Values estimated by a neural network for materials that may not exist:

non-crystalline Se80S20; ML-r2SCAN+D3 (remark: a learned potential made the glass); ΔE_f 0.08 eV per atom